Estimated by a model fitted to DFT

ferroelectric orthorhombic HfO2, C_Hf-Se_O pair by ML-HSE06 (remark: shallow levels aren't counted) => energy of the -2/-4 transition above the valence band top 5.08 eV
HfZrO4 in Pc, nearest-neighbor pair of a vacant Hf site and Y substituting for Zr, an ordered alloy by ML-HSE06 (remark: shallow levels aren't counted) => transition level above valence band (-1/-2) 1.87 eV
α-Al2O3, nearest-neighbour configuration of substitutional C on the O site and Fe at a site normally held by Al by ML-predicted HSE06 (remark: shallow levels aren't counted) => thermodynamic 0/-1 level above the valence band 3.67 eV